Machine-learning estimates, not calculations

At the estimated r2SCAN+rVV10 level, orthorhombic KAuO₂(001)/trigonal SiO₂(01-11) shows a work of separation of 0.7 J/m².
At the estimated r2SCAN+rVV10 level, P6222 TaGe2(0001) on P-3m1 HfS2(0001) (remark: this method failed a lab check: work of separation) shows a work of separation of 0.76 J/m².
At the estimated r2SCAN+rVV10 level, orthorhombic HfSi(001)/α-NaFeO2-type KBiS₂(11-20) (remark: this method failed a lab check: work of separation) shows a work of separation of 1.19 J/m².
According to estimated r2SCAN+rVV10, Zn(0001) in contact with N-ended Ti₃AlN(001) (antiperovskite type) (remark: this method has passed no lab check, and failed one on pairs that react) has a work of separation of 1.93 J/m².
According to estimated r2SCAN+rVV10, Re(0001) in contact with SrO-ended SrTiO₃(001) (cubic perovskite type) (remark: this method failed a lab check: a work of adhesion's change between two substrates) has a work of separation of 0.82 J/m².
According to estimated r2SCAN+rVV10, tetragonal MoSi₂(001)/β-BeO₂H₂(001) (remark: this method failed a lab check: work of separation) has a work of separation of 1.1 J/m².
At the estimated r2SCAN+rVV10 level, face-centered cubic Pd(100)/cubic ZnTe(110) (remark: this method failed a lab check: work of separation) shows a work of separation of 2.01 J/m².
At the estimated r2SCAN+rVV10 level, Ibam Ti6Ge5(010) on R3c LiTaO3(11-20) (remark: this method failed a lab check: work of separation) shows a work of separation of 1.68 J/m².
At the estimated r2SCAN+rVV10 level, cubic BaMoO₃(110)/cubic SrTiO₃(110) (remark: this method failed a lab check: work of separation) shows a work of separation of 3.27 J/m².
According to estimated r2SCAN+rVV10, NaCl-type HgPo(100)/cubic VN(100) has a work of separation of 1.1 J/m².
At the estimated r2SCAN+rVV10 level, face-centered cubic Pb(100)/cubic InP(110) (remark: this method failed a lab check: work of separation) shows a work of separation of 0.68 J/m².
According to estimated r2SCAN+rVV10, P4/mmm TaRu(111) on Fm-3m Au(110) has a work of separation of 4.04 J/m².
According to estimated r2SCAN+rVV10, Fm-3m PbS(110) on Pnma GeSe(100) has a work of separation of 0.44 J/m².
According to estimated r2SCAN+rVV10, monoclinic Ni₃Sn₄(100)/rhombohedral NaTlO₂(10-14) (remark: this method failed a lab check: work of separation) has a work of separation of 1.47 J/m².
At the estimated r2SCAN+rVV10 level, rhombohedral Pt₃Te₄(0001)/hexagonal Ru(0001) shows a work of separation of 2.2 J/m².
At the estimated r2SCAN+rVV10 level, Y(0001) in contact with TiN(110) (rock salt type) (remark: this method has passed no lab check, and failed one on pairs that react) shows a work of separation of 3.68 J/m².
According to estimated r2SCAN+rVV10, hexagonal WC(11-20)/cubic MgPd(111) has a work of separation of 3.17 J/m².
At the estimated r2SCAN+rVV10 level, I4/mcm Mo2B(001) on Fm-3m PtIn2(111) shows a work of separation of 2.68 J/m².
According to estimated r2SCAN+rVV10, H-phase Ti₂AlN(0001)/rhombohedral YI₃(0001) (remark: this method failed a lab check: work of separation) has a work of separation of 0.71 J/m².
According to estimated r2SCAN+rVV10, tetragonal InBi(001)/α-Ti₃SiC₂(0001) has a work of separation of 2.68 J/m².
According to estimated r2SCAN+rVV10, cubic NbO(100)/cubic Pd₁₃Te₃(100) has a work of separation of 3.33 J/m².
At the estimated r2SCAN+rVV10 level, rhombohedral Pd₂₀Te₇(01-12)/hexagonal WC(10-11) shows a work of separation of 3.28 J/m².
According to estimated r2SCAN+rVV10, tetragonal WSi₂(001)/tetragonal SrS₂(001) (remark: this method failed a lab check: work of separation) has a work of separation of 2.39 J/m².
At the estimated r2SCAN+rVV10 level, hexagonal NbAu₂(11-20)/tetragonal Cu₂ZnGeS₄(001) (remark: this method failed a lab check: work of separation) shows a work of separation of 1.35 J/m².